Surrogate-model predictions

Within ML-r²SCAN+rVV10, the TiN(100)/NaInS2(10-11) interface (remark: this method failed a lab check: work of separation) is found to have a work of separation of 0.5 J/m².